Machine-learning estimates, not calculations

Q: What does ML-predicted r2SCAN+rVV10 give for Pnma TiB(101) on I4/mcm Ta2B(101)?
A: The work of separation per unit area is 4.52 J/m^2.

Q: What does ML-predicted r2SCAN+rVV10 give for a PdTe(0001)/Mo(110) junction?
A: The work of separation per unit area is 3.27 J/m^2.

Q: What does ML-predicted r2SCAN+rVV10 give for Fm-3m Pt(110) on Fd-3m ZrW2(110)?
A: The work of separation per unit area is 7.05 J/m^2.

Q: What does ML-predicted r2SCAN+rVV10 give for a BaGeO3(001)/SiSe2(100) junction?
A: The work of separation per unit area is 0.21 J/m^2.